# Surrogate-model predictions for real and hypothetical materials (not first-principles results)

Crystal & Symmetry & Method & Remark & Result \\
\hline
amorphous Si76Al20Y4 oxide & - & ML-r²SCAN & a learned potential made the glass & formation energy -2.97 eV per atom \\
HfCr$_2$Zn$_2$ & I4/mmm & ML-r²SCAN & - & plasma energy ħω_p 3.34 eV \\